Crystal & Space group & System & Method & Remark & Result \\
\hline
Rb2Se2 & P-62m, no. 189 & O_Se, at the chemical potential limit most favorable to the defect & ML-r2SCAN+rVV10 with HSE06 band edges & further charges may be stable & E_form (EF at midgap) 1.23 eV \\
Bi3Sb4As9Se18S6 & P-1, no. 2 & Pd_Bi, at the chemical potential limit most favorable to the defect & ML-r2SCAN with HSE06 band edges & further charges may be stable & E_form (EF at midgap) 0.92 eV \\
Sr$_{24}$Sn$_{3}$GeO$_{32}$ & Pm-3m & holmium substitutional on tin, defect formation energy minimized over growth conditions & ML-r2SCAN with HSE06 band edges & further charges may be stable & E_form (EF at midgap) 0.31 eV \\
MgInGaTe4 & I-4, no. 82 & Ga_Mg, at the chemical potential limit most favorable to the defect & ML-r2SCAN+rVV10 with HSE06 band edges & further charges may be stable & E_form (EF at midgap) 0.19 eV \\
PtSi3As2 & P1, no. 1 & Te_As, at the chemical potential limit most favorable to the defect & ML-r2SCAN with HSE06 band edges & further charges may be stable & E_form (EF at midgap) 0.74 eV \\
RaBaWO5 & C2/m, no. 12 & Ra_W, at the chemical potential limit most favorable to the defect & ML-r2SCAN with HSE06 band edges & further charges may be stable & E_form (EF at midgap) 4.10 eV \\
strontium bismuth tantalate & Cmc21, no. 36 & Pb_Bi & an ML model of the study of a defect (r2SCAN, against HSE06's band edges) & further charges may be stable & E_form (mid-gap Fermi level, growth conditions favoring the defect) 0.34 eV \\
ordered In1.5Al0.5O3 & R-3, no. 148 & Mn_In, at the chemical potential limit most favorable to the defect & ML-r2SCAN with HSE06 band edges & further charges may be stable & E_form (EF at midgap) 0.42 eV \\
ordered Sr0.8Ca0.2O & I4/m, no. 87 & Y_Ca, at the chemical potential limit most favorable to the defect & ML-r2SCAN with HSE06 band edges & further charges may be stable & E_form (EF at midgap) -1.81 eV \\
Rb3Ba2PaO6 & P63cm & interstitial Zn & an ML model of the study of a defect (r2SCAN, against HSE06's band edges, with one trapped carrier's self-interaction removed) & further charges may be stable & E_form (mid-gap Fermi level, growth conditions favoring the defect) 1.38 eV \\
AgCu2SbS4 & I-42m & Sn on Sb's site, in the growth that favours it most & ML-r2SCAN with HSE06 band edges & further charges may be stable & E_form (EF at midgap) 0.35 eV \\
ordered InAs0.75P0.25 & P-43m, no. 215 & H_i & an ML model of the study of a defect (r2SCAN+rVV10, against HSE06's band edges) & further charges may be stable & E_form (mid-gap Fermi level, growth conditions favoring the defect) 1.36 eV \\
magnesium telluride & P63/mmc, no. 194 & F_Te, at the chemical potential limit most favorable to the defect & ML-r2SCAN+rVV10 with HSE06 band edges & further charges may be stable & E_form (EF at midgap) 0.86 eV \\
wurtzite boron antimonide & - & Sb_i, at the chemical potential limit most favorable to the defect & ML-r2SCAN+rVV10 with HSE06 band edges & further charges may be stable & E_form (EF at midgap) 6.67 eV \\
MgNiSi2P4 & I-4, no. 82 & V_Mg, at the chemical potential limit most favorable to the defect & ML-r2SCAN with HSE06 band edges & further charges may be stable & E_form (EF at midgap) 1.93 eV \\
AuVSe2 & P63/mmc, no. 194 & Vac_Se, at the chemical potential limit most favorable to the defect & ML-r2SCAN+rVV10 with HSE06 band edges & further charges may be stable & E_form (EF at midgap) 2.19 eV \\
olivine-type Mg2GeSe4 & - & Cu_Mg & an ML model of the study of a defect (r2SCAN, against HSE06's band edges, with one trapped carrier's self-interaction removed) & further charges may be stable & E_form (mid-gap Fermi level, growth conditions favoring the defect) 0.40 eV \\
Na9Sr8Mo2O30 & C2/c, no. 15 & Mg_Na, at the chemical potential limit most favorable to the defect & ML-r2SCAN with HSE06 band edges & further charges may be stable & E_form (EF at midgap) 0.31 eV \\
Ga2AlN3 & Imm2 & Y on Ga's site, in the growth that favours it most & ML-r2SCAN with HSE06 band edges & further charges may be stable & E_form (EF at midgap) 1.95 eV \\
TiSn4O10 & P-1, no. 2 & Cu_i & an ML model of the study of a defect (r2SCAN, against HSE06's band edges) & further charges may be stable & E_form (mid-gap Fermi level, growth conditions favoring the defect) 1.04 eV \\
Ra2Pb3O8 & C2/m, no. 12 & K_Ra, at the chemical potential limit most favorable to the defect & ML-r2SCAN with HSE06 band edges & further charges may be stable & E_form (EF at midgap) 1.28 eV \\
Cu2SiSeS2 & Imm2, no. 44 & V_S, at the chemical potential limit most favorable to the defect & ML-r2SCAN with HSE06 band edges & further charges may be stable & E_form (EF at midgap) 1.62 eV \\
beryllium oxide & P63mc, no. 186 & Cl_O, at the chemical potential limit most favorable to the defect & ML-r2SCAN with HSE06 band edges & further charges may be stable & E_form (EF at midgap) 2.86 eV \\
Sc2Si2O7 & Fd-3m & interstitial H & an ML model of the study of a defect (r2SCAN, against HSE06's band edges) & further charges may be stable & E_form (mid-gap Fermi level, growth conditions favoring the defect) 1.81 eV \\
Ga2O3 & Ia-3 & interstitial H & an ML model of the study of a defect (r2SCAN, against HSE06's band edges) & further charges may be stable & E_form (mid-gap Fermi level, growth conditions favoring the defect) 0.22 eV \\
Ru2Si2O9 & P1, no. 1 & Li_i, at the chemical potential limit most favorable to the defect & ML-r2SCAN with HSE06 band edges & further charges may be stable & E_form (EF at midgap) -0.04 eV \\
Ca3Al2N4 & Pnnm, no. 58 & H_i, at the chemical potential limit most favorable to the defect & ML-r2SCAN with HSE06 band edges & further charges may be stable & E_form (EF at midgap) 0.82 eV \\
KNa2BO3 & Pmmn, no. 59 & vanadium substituting for Na, at the chemical potential limit most favorable to the defect & ML-r2SCAN with HSE06 band edges & further charges may be stable & E_form (EF at midgap) 1.50 eV \\
Ag3Cu3P2S8 & P1 & Sr on Ag's site & an ML model of the study of a defect (r2SCAN, against HSE06's band edges) & further charges may be stable & E_form (mid-gap Fermi level, growth conditions favoring the defect) 1.83 eV \\
CsTbS2 & R-3m, no. 166 & H_i & an ML model of the study of a defect (r2SCAN+rVV10, against HSE06's band edges) & further charges may be stable & E_form (mid-gap Fermi level, growth conditions favoring the defect) 1.50 eV \\
PmP2O6Br & P21/c, no. 14 & Te_Br, at the chemical potential limit most favorable to the defect & ML-r2SCAN with HSE06 band edges & further charges may be stable & E_form (EF at midgap) 1.97 eV \\
AcCa3Sb3 & R-3 & Zn on Ac's site & an ML model of the study of a defect (r2SCAN+rVV10, against HSE06's band edges) & further charges may be stable & E_form (mid-gap Fermi level, growth conditions favoring the defect) 1.75 eV \\